Estimates for ideal, clean interfaces

hexagonal TaGe2(10-10) deposited on orthorhombic ZrTe5(010) | estimated r2SCAN+rVV10 | work of separation 1.13 J/m^2
Pnma Ir2Si(001) on I41/a SrMoO4(001) | estimated r2SCAN+rVV10 (remark: this method failed a lab check: work of separation) | work of separation 0.83 J/m^2
cubic SmRh(110) deposited on trigonal GaPO4(0001) | estimated r2SCAN+rVV10 (remark: this method failed a lab check: work of separation) | work of separation 2.82 J/m^2
tetragonal TiGa3(001) deposited on cubic Pt(110) | estimated r2SCAN+rVV10 | work of separation 4.97 J/m^2
Ga(010)/B-terminated ScB2(11−21) interface | estimated r2SCAN+rVV10 (remark: this method has passed no lab check, and failed one on pairs that react) | work of separation 2.5 J/m^2
cubic NaCl(110) deposited on cubic ThO2(110) | estimated r2SCAN+rVV10 | work of separation 0.89 J/m^2
cubic Ni(100) deposited on cubic ThTe(110) | estimated r2SCAN+rVV10 | work of separation 3.18 J/m^2
Fm-3m MgO(100) on F-43m InSb(100) | estimated r2SCAN+rVV10 | work of separation 0.42 J/m^2
P-3m1 Ta2C(0001) on P42/mnm ZnF2(101) | estimated r2SCAN+rVV10 (remark: this method failed a lab check: work of separation) | work of separation 2 J/m^2
Im-3m K(110) on F-43m ZnS(100) | estimated r2SCAN+rVV10 (remark: this method failed a lab check: work of separation) | work of separation 0.88 J/m^2
hexagonal Zr5Si3(10-10) deposited on tetragonal CoPt(001) | estimated r2SCAN+rVV10 | work of separation 5.04 J/m^2
Ir(001)/TaSi2(10−11) interface | estimated r2SCAN+rVV10 (remark: this method has passed no lab check, and failed one on pairs that react) | work of separation 5.15 J/m^2
Pb(111)/MgWO4(010) interface | estimated r2SCAN+rVV10 (remark: this method failed a lab check: a work of adhesion's change between two substrates) | work of separation 0.39 J/m^2
P4/mmm PdHg(110) on I4/m Ti5Se4(110) | estimated r2SCAN+rVV10 | work of separation 1.14 J/m^2
hexagonal Hf(10-11) deposited on tetragonal CuBSe2(110) | estimated r2SCAN+rVV10 (remark: this method failed a lab check: work of separation) | work of separation 2.79 J/m^2
P-42m AgIn5Se8(001) on P63/mmc MgMoN2(10-12) | estimated r2SCAN+rVV10 | work of separation 0.52 J/m^2
orthorhombic YScO3(100) deposited on cubic YPtSb(110) | estimated r2SCAN+rVV10 | work of separation 1.25 J/m^2
TiSi2(010) (Cmcm) deposited on InSe(0001) (P-6m2) | estimated r2SCAN+rVV10 (remark: this method failed a lab check: work of separation) | work of separation 1.05 J/m^2
Be(0001)/BiOCl(001) interface | estimated r2SCAN+rVV10 (remark: this method failed a lab check: a work of adhesion's change between two substrates) | work of separation 0.21 J/m^2
hexagonal ZrB2(10-11) deposited on tetragonal TaNi2(110) | estimated r2SCAN+rVV10 | work of separation 4.26 J/m^2
cubic PdAs2(110) deposited on hexagonal Pt2B(10-10) | estimated r2SCAN+rVV10 | work of separation 1.95 J/m^2
CuZn(110)/TaSi2(0001) interface | estimated r2SCAN+rVV10 (remark: this method has passed no lab check, and failed one on pairs that react) | work of separation 3.13 J/m^2
P-3m1 PdTe2(0001) on P21/m Ta2Se3(10-1) | estimated r2SCAN+rVV10 | work of separation 0.41 J/m^2
cubic Li2AgSb(110) deposited on tetragonal BaAu2O4(112) | estimated r2SCAN+rVV10 | work of separation 2.94 J/m^2